Properties predicted by machine learning for possibly hypothetical materials (not calculations)

| Compound | Symmetry | System | Functional | Remark | Result |
|---|---|---|---|---|---|
| film of cubic CoAl(110) on cubic Cu$_3$TaS$_4$(110) | - | - | ML-r2SCAN+rVV10 | this method failed a lab check | work of separation 1.5 J/m² |
| YIn$_{0.5}$Al$_{0.5}$O$_3$/LaIn$_{0.25}$Al$_{0.75}$O$_3$ heterostructure grown on GdScO$_3$(001) | - | - | an ML model of a dielectric-dependent hybrid + spin-orbit coupling | this method failed a lab check | valence band lineup (YAl$_{0.5}$In$_{0.5}$O$_3$ measured from LaAl$_{0.75}$In$_{0.25}$O$_3$) -0.1 eV |
| amorphous As60Ti40 oxynitride with 26% N | - | - | an ML model of a learned potential | - | density ρ 4.2 g/cm3 |
| 55.1SiO$_2$·12.4Y$_2$O$_3$·20.2ZrO$_2$·12.4GeO$_2$ glass | - | - | ML-r2SCAN+rVV10 | a learned potential made the glass | elastic modulus 85 GPa |
| Cs$_{14}$Ge$_7$Hg$_7$SeTe$_{29}$Th | #2 | temperature: 300 | ML-r2SCAN+rVV10 | - | isotope-pure κ$_{ph}$ at T = 300 K, averaged over directions (BTE, r2SCAN) 0.24 W m⁻¹ K⁻¹ |
| Ir(001) bonded to Si$_2$N$_2$O(110) (sinoite structure) | - | - | ML-r2SCAN+rVV10 with HSE06 band edges | - | Φ$_{Bn}$ 4.4 eV |
| Ca$_2$LuMg$_3$Pt$_2$Y$_3$ | #225 | - | ML-r²SCAN | - | predicted VBM–CBM gap 0.0 eV |
| V$_3$Rh–c-BN(001) interface | - | - | ML-r2SCAN with HSE06 band edges | this method failed a lab check | Φ$_{Bn}$ 3.3 eV |
| 62.6In$_2$O$_3$·27.6ZnO·9.8HfO$_2$ glass | - | - | ML-r2SCAN+rVV10 | a learned potential made the glass | elastic modulus 109 GPa |
| lithium technetium iodide (Li$_2$TcI$_6$) | #162 | calculated at 300 K | ML-r²SCAN | - | isotope-pure lattice thermal conductivity (LTC) 0.9 W m⁻¹ K⁻¹ |
| BeIn$_2$K$_2$La$_2$O$_{20}$W$_4$ | #14 | - | ML-r²SCAN | - | high-frequency dielectric constant ε$_∞$ (r2SCAN) 4.0 |
| Zn-Ni-Al compound Zn$_2$NiAl$_3$ | #166 | (01$\bar{1}$8) facet | ML-r²SCAN | - | surface energy σ 1.1 J/m² |
| nickel cobalt sulfide (Ni$_3$Co$_3$S$_8$) | #166 | - | ML-r²SCAN | - | plasma frequency 2.5 eV |
| Al$_3$Sc(111) bonded to BaF$_2$(111) (fluorite structure) | - | - | ML-r2SCAN+rVV10 with HSE06 band edges | - | Φ$_{Bn}$ 2.5 eV |
| Cu$_3$Li$_2$Na$_3$O$_{12}$Po$_4$ | #1 | - | ML-r2SCAN+U | - | electronic part of the relative permittivity (ε$_{el}$) 4.7 |
| NaSbO$_3$/CaTiO$_3$ heterostructure grown on BaHf$_{0.75}$Ti$_{0.25}$O$_3$(001) | - | - | an ML model of a dielectric-dependent hybrid + spin-orbit coupling | this method failed a lab check | valence band lineup (NaSbO$_3$ measured from CaTiO$_3$) -0.5 eV |
| NOTa | #29 | - | ML-r²SCAN | - | isotope-pure κ$_{ph}$ at T = 300 K, averaged over directions (BTE, r2SCAN) 17 W m⁻¹ K⁻¹ |
| amorphous Zr55La26Hf19 oxide | - | - | ML-r²SCAN | a learned potential made the glass | static dielectric constant ε$_0$ 24 |
| Cu$_2$MgSe$_3$SiTe | #8 | Sn-on-Si substitution (Sn$_\text{Si}$) | ML-r2SCAN with HSE06 band edges | further charges may be stable | (−/0) charge transition level above the VBM 1.6 eV |
| amorphous SiO$_2$/HfO$_2$ gate stack with 75% As–25% La oxide dipole layer | - | - | ML-r²SCAN | a learned potential made the glass; this method failed a lab check; the HfO2 is largely crystalline | V$_t$ shift -0.48 V |
| Al$_{28}$Au$_{21}$Co$_3$GaZn$_{14}$ | #38 | - | ML-r²SCAN | - | predicted VBM–CBM gap 0.0 eV |
| Sm-Ti-Al compound SmTi$_2$Al$_{20}$ | #227 | Al and Ti on each other's sites, charge: 0 | ML-r²SCAN | - | formation energy of a close antisite pair 1.9 eV |
| crystalline Tc on amorphous Al$_2$O$_3$, interfacial oxygen 4.5 nm⁻² | - | - | ML-r²SCAN | a learned potential made the glass; this method failed a lab check | effective work function of the metal on the dielectric 4.9 eV |
| C$_6$K$_2$N$_8$O | #70 | (103) facet | ML-r²SCAN | - | surface energy σ 0.1 J/m² |